Output of a DFT surrogate for known or invented materials.

Crystal, Symmetry, Case, Theory, Result
Ba2AgInTe5, Cmc21, temperature: 300, ML-r2SCAN+rVV10, mean lattice thermal conductivity with one isotope of each element at 300 K by the Boltzmann equation in r2SCAN 0.55 W/(m K)
TiNi₄Au, F-43m, "Ni vacancy hopping, path: the easiest", ML-r2SCAN on a learned potential's paths, migration barrier 0.94 eV